Estimates for ideal, clean interfaces

orthorhombic GeAsSe (001)/cubic KBr (100) was studied in estimated r2SCAN+rVV10, where its ideal work of separation (W_sep) equals 0.2 J m⁻².
Within estimated r2SCAN+rVV10, orthorhombic Ag2GeO3 (001)/hexagonal PrBr3 (11-20) is found to have an ideal work of separation (W_sep) of 0.7 J m⁻².
cubic LaTe (100)/orthorhombic WP2 (010) was studied in estimated r2SCAN+rVV10, where its ideal work of separation (W_sep) equals 1.8 J m⁻².
P-3m1 CaMg2N2(10-11) on Pmc21 AlGaN2(010) [wurtzite (10-10)] was studied in estimated r2SCAN+rVV10, where its ideal work of separation (W_sep) equals 1.2 J m⁻².
Within estimated r2SCAN+rVV10, I4/mmm In(101) on Pm-3m TmIn3(100) is found to have an ideal work of separation (W_sep) of 1.5 J m⁻².
Within estimated r2SCAN+rVV10, cubic PtAs2 (110)/orthorhombic Sr3Sn2O7 (100) is found to have an ideal work of separation (W_sep) of 0.7 J m⁻².
rhombohedral PtCoO2 (11-20)/tetragonal InPS4 (100) was studied in estimated r2SCAN+rVV10 (remark: this method failed a lab check: work of separation), where its ideal work of separation (W_sep) equals 0.9 J m⁻².
the interface between Os (0001) and LiGaO2 (010) was studied in estimated r2SCAN+rVV10 (remark: this method failed a lab check: a work of adhesion's change between two substrates), where its separation work equals 1.6 J m⁻².
Within estimated r2SCAN+rVV10, cubic LaS (100)/hexagonal HfB2 (10-11) is found to have an ideal work of separation (W_sep) of 1.8 J m⁻².
hexagonal Os (0001)/cubic K2Te (111) was studied in estimated r2SCAN+rVV10 (remark: this method failed a lab check: work of separation), where its ideal work of separation (W_sep) equals 0.9 J m⁻².
Within estimated r2SCAN+rVV10, tetragonal VNi3 (101)/hexagonal ZrTe (11-20) is found to have an ideal work of separation (W_sep) of 3.1 J m⁻².
Pnnm CrB4(001) on P-31m CaSb2O6(10-11) was studied in estimated r2SCAN+rVV10 (remark: this method failed a lab check: work of separation), where its ideal work of separation (W_sep) equals 2.3 J m⁻².
rhombohedral NiS (11-20)/cubic YRh2 (100) was studied in estimated r2SCAN+rVV10, where its ideal work of separation (W_sep) equals 3.3 J m⁻².
Within estimated r2SCAN+rVV10, orthorhombic K2SO4 (100)/hexagonal GaN (11-20) is found to have an ideal work of separation (W_sep) of 0.6 J m⁻².
Within estimated r2SCAN+rVV10, trigonal BaMg2Sb2 (0001)/cubic CdS (111)B is found to have an ideal work of separation (W_sep) of 1 J m⁻².
cubic LaH2 (111)/cubic BaNbO3 (100) was studied in estimated r2SCAN+rVV10, where its ideal work of separation (W_sep) equals 1.5 J m⁻².